Predictions of a model fitted to DFT for real and hypothetical materials.

ML-r²SCAN predicts that Li2Sc2ZrS6 in C2/m has a hole mass of 0.72 m_e.